Estimated by a model fitted to DFT

Q: What does ML-r2SCAN+rVV10 give for a Pd$_2$B(010)/Ru$_2$B$_3$(10-10) junction?
A: The work per unit area to separate the interface into two free surfaces is 3.33 J/m^2.

Task: estimate the ML-r2SCAN+rVV10 result for an iron disulfide (100)/InGaP$_2$(100) [zincblende (110)] junction.
Answer: work per unit area to separate the interface into two free surfaces 1.05 J/m^2

Task: estimate the ML-r2SCAN+rVV10 result for Pm-3m CuAu3(110) on I4/mmm WSi2(110).
Answer: work per unit area to separate the interface into two free surfaces 2.96 J/m^2

Task: estimate the ML-r2SCAN+rVV10 result for an indium bismuthide (102)/technetium(10-11) junction.
Answer: work per unit area to separate the interface into two free surfaces 2.54 J/m^2

Q: What does ML-r2SCAN+rVV10 give for a zirconium digermanide (021)/PrHg(110) junction?
A: The work per unit area to separate the interface into two free surfaces is 1.99 J/m^2.

Task: estimate the ML-r2SCAN+rVV10 result for a holmium arsenide (100)/Pd$_2$B(010) junction.
Answer: work per unit area to separate the interface into two free surfaces 1.77 J/m^2

Q: What does ML-r2SCAN+rVV10 give for Pm-3m MgPd(111) on P-3m1 CaMg2Sb2(0001) (remark: this method failed a lab check: work of separation)?
A: The work per unit area to separate the interface into two free surfaces is 2.12 J/m^2.

Q: What does ML-r2SCAN+rVV10 give for a Nb$_3$Au(100)/thallium chloride (100) junction (remark: this method failed a lab check: work of separation)?
A: The work per unit area to separate the interface into two free surfaces is 1.14 J/m^2.

Q: What does ML-r2SCAN+rVV10 give for a LuIr$_2$(111)/copper monotelluride (001) junction?
A: The work per unit area to separate the interface into two free surfaces is 1.66 J/m^2.

Q: What does ML-r2SCAN+rVV10 give for a thulium(0001)/HfIr$_3$(111) junction?
A: The work per unit area to separate the interface into two free surfaces is 4.28 J/m^2.

Q: What does ML-r2SCAN+rVV10 give for a ditungsten boride (101)/ruthenium(0001) junction?
A: The work per unit area to separate the interface into two free surfaces is 5.44 J/m^2.

Q: What does ML-r2SCAN+rVV10 give for Pbam Ru5Si3(010) on I41/a SrMoO4(001) (remark: this method failed a lab check: work of separation)?
A: The work per unit area to separate the interface into two free surfaces is 1 J/m^2.

Task: estimate the ML-r2SCAN+rVV10 result for Pm-3m TmMg(110) on Pnma LaCrO3(001) (remark: this method failed a lab check: work of separation).
Answer: work per unit area to separate the interface into two free surfaces 3.02 J/m^2

Task: estimate the ML-r2SCAN+rVV10 result for a ScAlN$_2$(010) [wurtzite (10-10)]/magnesium stannide (110) junction.
Answer: work per unit area to separate the interface into two free surfaces 2.06 J/m^2

Q: What does ML-r2SCAN+rVV10 give for a zirconium nitride (100)/SiC$_2$N$_4$(110) junction (remark: this method failed a lab check: work of separation)?
A: The work per unit area to separate the interface into two free surfaces is 1.07 J/m^2.

Q: What does ML-r2SCAN+rVV10 give for Cd(0001) on Sn-ended Zr2SnC(0001) (211 MAX structure) (remark: this method has passed no lab check, and failed one on pairs that react)?
A: The reversible work per unit area to separate the interface into two free surfaces is 1.3 J/m^2.